Machine-learning estimates for materials that may not exist.

ML-r2SCAN+rVV10 predicts that the Ba5Sc2N(100) surface (C2/c, #15) has a work function Φ of 2.51 eV.
ML-DFT (r2SCAN) predicts that the (012) surface of LaIrIn4 (Pmma) has a work function Φ of 3.89 eV.
ML-r2SCAN+rVV10 predicts that the GaSn2As(100) surface (I-42d, #122) has a work function Φ of 4.43 eV.
ML-DFT (r2SCAN) gives the TiSnSe4(001) surface (P2/m, #10) a work function Φ of 5.85 eV.
ML-DFT (r2SCAN) gives the Ba3Pd8Hg(11-20) surface (P3m1, #156) a work function Φ of 3.25 eV.
ML-DFT (r2SCAN) gives the Ti9Nb13Mo6Ir3(20-21) surface (P-3m1, #164) a work function Φ of 3.80 eV.
ML-DFT (r2SCAN) gives the Mo11H3WN7(001) surface (Pm, #6) a work function Φ of 4.46 eV.
ML-DFT (r2SCAN) gives the Al3Pd7(010) surface (C2/m, #12) a work function Φ of 4.55 eV.
ML-DFT (r2SCAN) predicts that the (112) surface of Pd2Cu5Ga (P4/mmm) has a work function Φ of 4.79 eV.
ML-r2SCAN+rVV10 gives the TeP(110) surface (Fm-3m, #225) a work function Φ of 4.55 eV.
ML-DFT (r2SCAN) gives the CeTi7POsN7(401) surface (C2/m, #12) a work function Φ of 3.20 eV.
ML-DFT (r2SCAN) gives the YMo4(101) surface (I4/mmm, #139) a work function Φ of 3.25 eV.